These calculated values have been blurred a little, so none is exact.

Approximate HSE06 | a nitrogen–indium defect pair (N_O–In_Sn) in rutile tin dioxide (#136) | metastable (-1/0) level's depth below the conduction band minimum | 1.76 eV
Applied to a vacancy of Si next to interstitial H in 3C-SiC (F-43m) (remark: v_Si–H_i can rearrange into a lower defect; v_Si can rearrange into a lower defect), approximate HSE06 gives the pairing energy for neutral defects (positive = bound) as about 4.66 eV.
Note on a nitrogen–chlorine defect pair (N_O–Cl_O) in beta-gallium oxide: pairing energy for neutral defects (positive = bound) with approximate HSE06 is about 2.11 eV.
In the approximate HSE06 description of argon diffusing interstitially in BN (boron nitride) (#194, hexagonal, q = 0), the 2D migration barrier in the (0 0 1) plane is about 0.46 eV.
The entry for diffusion of nitrogen-site carbon via nitrogen vacancies in BN (boron nitride) (#216, zinc-blende, q = 0) records the approximate r2SCAN energy of the highest saddle point for an impurity jump as 6.60 eV.
Result for a hydrogen–gold defect pair (H_i–Au_Si) in Si (silicon), approximate r2SCAN level, pairing energy for (Au_Si-H_i)⁻¹ formed from Au_Si⁰ + H_i⁻¹ (positive = bound): 1.54 eV.
Result for substitutional Al on Ge or Si sites at the Ge/Si0.25Ge0.75(001) interface (1.59 x 10^14 cm^-2) (remark: the alloy is an ordered stand-in), approximate r2SCAN level, dopant segregation energy (interface minus Ge bulk): 0.1 eV.
